Estimates, from a fitted model

Columns: ML-estimated bulk modulus [GPa]; ML-estimated characteristic Debye temperature [K]; ML-estimated melting point T_m [K]; ML-estimated formation energy [eV/atom]
Ba0.77K0.23O2 = 59 292 1320 -1.94
KNi2S3Si4 = 66 400 1236 -0.58
Ce2SmCr2AsS10 = 69 302 1497 -1.50
Ti0.9Eu0.1 = 85 326 1552 -0.04
Ir14Mo5O36 = 268 416 1758 -1.15
W0.85Mo0.15C1.007 = 392 673 3236 -0.22
IrRu = 330 454 2582 -0.04
Zn0.82Fe0.18Se (F-43m) = 60 259 1473 -0.76